# Values estimated by a neural network for known or invented materials (not simulated directly)

At the ML-r2SCAN+rVV10 level, Er and Sc on each other's sites in ErMg2Sc2AlTl4Te10 [P-1] (charge: 0) shows an energy cost of swapping two nearby atoms of -0.1 eV.
According to ML-r²SCAN, a pair of Zr_Pb and Pb_Zr antisite defects in hexagonal Zr₃Pb intermetallic [P6₃/mmc, hexagonal] (charge: 0) has an energy cost of swapping two nearby atoms of 1.5 eV.
At the ML-r²SCAN level, Y and Ru on each other's sites in La3Y2Ru2O14 [C2221] (charge: 0) shows an energy cost of swapping two nearby atoms of 1.9 eV.
At the ML-r²SCAN level, Bi and Lu on each other's sites in Lu2BiO2 [I4/mmm] (charge: 0) shows an energy cost of swapping two nearby atoms of 7.9 eV.
According to ML-r²SCAN, a pair of Sn_Si and Si_Sn antisite defects in tetragonal SnSiS₄ [I4̄, tetragonal] (charge: 0) has an energy cost of swapping two nearby atoms of 0.8 eV.
At the ML-r2SCAN+U level, the Ca–V exchange defect in monoclinic Cs₂CaV₂O₇ (cesium calcium vanadium oxide) [P2₁/c, monoclinic] (charge: 0) shows an energy cost of swapping two nearby atoms of 3.8 eV.
According to ML-r²SCAN, a pair of Si_Zn and Zn_Si antisite defects in tetragonal ZnSiAs₂ [I4̄2d, tetragonal] (charge: 0) has an energy cost of swapping two nearby atoms of 1.3 eV.
According to ML-r²SCAN, a pair of C_Ge and Ge_C antisite defects in cubic GeC [F4̄3m, cubic] (charge: 0) has an energy cost of swapping two nearby atoms of 5.7 eV.